crystal & symmetry & system & functional & γ$_{surf}$ [J/m2] \\
\hline
PdMnGe & P$\bar{6}$2m, #189 & (10$\bar{1}$0) surface plane & ML-DFT-r2SCAN & 1.32 \\
ScAl5Pt5Au5 & Cmc21 & (100) surface & ML-DFT-r2SCAN & 1.12 \\
CuRh2Se4 & Fd-3m & (110) surface & ML-DFT-r2SCAN & 0.84 \\
IrNi$_3$ & Cmcm, #63 & (001) surface plane & ML-DFT-r2SCAN & 2.40 \\
BaBi2Te4 & Pnma & (100) surface & ML-r²SCAN+rVV10 & 0.40 \\
magnesioferrite (magnesium ferrite) & - & (310) surface plane & ML-r²SCAN+U & 1.47 \\
Ge$_4$SiO$_4$Se$_6$ & I$\bar{4}$, #82 & (102) surface plane & ML-DFT-r2SCAN & 0.47 \\
Ni$_{14}$Sr$_3$Ba$_3$C$_4$ & R$\bar{3}$m, #166 & (01$\bar{1}$2) surface plane & ML-DFT-r2SCAN & 0.98 \\